Values estimated by a neural network for possibly hypothetical materials (not simulated directly).

Ba4Sr3Ca4 [C2/m], (111) surface by ML-RPBE → DFT-RPBE adsorption energy E_ads of N -1.26 eV
(100)-oriented MgHfO3 surface [Pnma] by ML-RPBE → E_ads of COOH (RPBE) 0.26 eV
(111)-oriented HfCo3 surface [Pm-3m] by an ML model of the study of adsorption in HSE06 (starting from r²SCAN+rVV10's structures) → HSE06 ΔE_ads(O) -1.33 eV
(101)-oriented Cr3Fe8TeO18 surface [P2_1/m] by an ML model of the study of adsorption in HSE06 (starting from r²SCAN's structures) → HSE06 ΔE_ads(H) -1.16 eV
(110)-oriented Mg8Ga3Ge2 surface [Cmmm] by ML-DFT (r2SCAN) → adsorption energy E_ads of H at the r2SCAN level -0.20 eV
Pr2Ni2Ge [Immm], (112) surface by an ML model of the study of adsorption in HSE06+D4 (starting from r²SCAN's structures) → HSE06-D4 adsorption energy of NH3 -0.98 eV
(001)-oriented GaFe3As4 surface [I-42m] by ML-RPBE → E_ads of CO (RPBE) -0.65 eV
(110)-oriented Ir3Ge2 surface [Cmcm] by ML-RPBE → DFT-RPBE adsorption energy E_ads of O 0.97 eV